Estimated by a model fitted to DFT

When As migration by the interstitial mechanism in HfO2 (Pca21) (polar orthorhombic, charge +1) is calculated with estimated HSE06, the migration barrier is 1.35 eV.
When the Re_Si–Zn_Si complex in β-Si3N4 (P6_3/m, hexagonal) is calculated with surrogate HSE06 (remark: shallow levels aren't counted), the acceptor ionization energy (-/0) is 1.92 eV.
We ran ML-HSE06 on the Be_Ge–Na_Si complex in zinc blende SiGe (F-43m, cubic) (an ordered alloy) and found that its binding energy Eb (> 0 is attractive) for (Be_Ge-Na_Si)′ formed from Be_Ge′′ + Na_Si• is 1.33 eV.
We ran ML-predicted HSE06 on the In_Ga–Sn_Ga complex in wurtzite GaN (P6_3mc, hexagonal) and found that its binding energy Eb (> 0 is attractive) for (In_Ga-Sn_Ga)• formed from In_Ga× + Sn_Ga• is -0.02 eV.
We ran estimated HSE06 on the Al_In–Mn_Ga complex in monoclinic ZnGaInO4 (P2/m, monoclinic) (an ordered alloy) and found that its binding energy Eb (> 0 is attractive) for (Al_In-Mn_Ga)× formed from Al_In× + Mn_Ga× is 0.07 eV.
We ran ML-predicted HSE06 on the N_O–Co_i complex in baddeleyite (ZrO2) and found that its binding energy Eb (> 0 is attractive) for (N_O-Co_i)•••• formed from N_O•• + Co_i•• is -0.23 eV.
When the Sn_Ga–Ga_i complex in beta-Ga2O3 (C2/m, monoclinic) is calculated with surrogate HSE06, the binding energy Eb (> 0 is attractive) for neutral defects is -0.23 eV.
We ran ML-predicted HSE06 on the Ca_Be–V_O complex in wurtzite BeO (P6_3mc, hexagonal) and found that its binding energy Eb (> 0 is attractive) for neutral defects is 1.98 eV.
When the Ag_Si–C_Si complex in 4H-SiC is calculated with ML-predicted HSE06 (remark: shallow levels aren't counted), the (0/+) level relative to the valence band maximum is 0.17 eV.
When the V_Ga–C_i complex in GaSb-I is calculated with ML-estimated HSE06, the binding energy Eb (> 0 is attractive) for neutral defects is 2 eV.
We ran ML-HSE06 on the N_O–Sn_Al complex in alpha-Al2O3 (R-3c, rhombohedral) (remark: shallow levels aren't counted) and found that its (0/+) level relative to the valence band maximum is 1.99 eV.
When the Mo_Ga–O_As complex in ZB GaAs is calculated with ML-predicted HSE06, the binding energy Eb (> 0 is attractive) for (Mo_Ga-O_As)′ formed from Mo_Ga× + O_As′ is 0.92 eV.
We ran ML-estimated HSE06 on interstitial Sb diffusion in wurtzite AlN (q=+3) and found that its migration barrier is 2.01 eV.
We ran estimated HSE06 on the C_Zr–P_Si complex in tetragonal ZrSiO4 (I4_1/amd, tetragonal) and found that its binding energy Eb (> 0 is attractive) for (C_Zr-P_Si)• formed from C_Zr× + P_Si• is 0.68 eV.
When migration of the Sr_Au–V_Au pair in fcc Au is calculated with ML-r2SCAN, the migration barrier is 1.55 eV.
When the Mo_Sn–Si_Sn complex in rutile SnO2 (P4_2/mnm, tetragonal) is calculated with estimated HSE06, the binding energy Eb (> 0 is attractive) for (Mo_Sn-Si_Sn)•• formed from Mo_Sn•• + Si_Sn× is 0.36 eV.
We ran ML-HSE06 on Ge on Si's site next to P on O's site in α-quartz SiO2 (P3221) and found that its binding energy Eb (> 0 is attractive) for neutral defects is 0.8 eV.
When the Be_B–Ni_i complex in c-BN is calculated with ML-HSE06, the binding energy Eb (> 0 is attractive) for (Be_B-Ni_i)• formed from Be_B′ + Ni_i•• is 2.18 eV.
When the V_Zr–Fe_i complex in monoclinic ZrHfO4 (Pc, monoclinic) (an ordered alloy) is calculated with ML-HSE06 (remark: shallow levels aren't counted), the acceptor ionization energy (-/0) is 1.7 eV.
We ran ML-estimated HSE06 on the Mg_C–O_i complex in cubic C (Fd-3m, cubic) (remark: shallow levels aren't counted) and found that its (2-/-) level relative to the valence band maximum is 4.21 eV.
We ran surrogate HSE06 on the Sb_Ti–Si_O complex in antiferrodistortive TiSrO3 and found that its binding energy Eb (> 0 is attractive) for Fermi level at the host's own trapped hole's level is -0.13 eV.
When the K_Si–P_Si complex in diamond cubic Si (Fd-3m, cubic) is calculated with estimated HSE06, the binding energy Eb (> 0 is attractive) for neutral defects is 1.97 eV.
We ran estimated HSE06 on Ba migration by the vacancy mechanism in Y2O3 (Ia-3) (bixbyite, on Y's site, paired with a vacancy of Y, charge -4) and found that its migration barrier is 2.69 eV.
We ran estimated HSE06 on Mn migration by the interstitial mechanism in Ge (Fd-3m) (diamond-cubic, charge +2) and found that its migration barrier is 0.61 eV.
When the Li_In–Li_i complex in CuAu-I ordered GaInAs2 (an ordered alloy) is calculated with estimated HSE06, the binding energy Eb (> 0 is attractive) for EF at the CBM is 0.89 eV.